A fitted model's guesses for real and hypothetical materials (not first-principles results):

According to ML-r²SCAN+rVV10, the ML WSSe (S side down)/HfSiS interface has an unrelaxed W_sep of 0.3 J m-2.